Estimates, from a fitted model

ML-estimated enthalpy of formation [eV/at.]:
Tb4Bi3 is -1.0
Te3MoS8 is -0.17
MnRh5 is -0.11
OsBr2O is -0.62
Bi3Pb2F17 is -2.1
TiN0.9409B0.0291O0.23 (space group Fm-3m) is -1.9
Li2In3MoAsO10 is -1.9
BiS0.85Se0.15I is -0.39
CaH2Br2O (space group No. 62) is -1.7
Gd4N3 is -1.5
Fe2BiSbF14 is -2.4
Al3Rh is -0.67
Tb2GeBi4Se10 is -0.8
Gd2W4O11 is -2.6
MgTeH6Se7 is -0.27
Mg2PtN2 is -0.62
Y3AsO6 is -3.3
C0.996Nb0.6Ta0.4 is -0.75
Na3Bi5Te2Se7 is -0.56
ReSm1.11Bi12.89O24.5 is -1.5
KCu2O2 is -1.1
Na3H6Ga is -0.18
Ca3Ag4Se5 is -1.1
InH2 is 0.23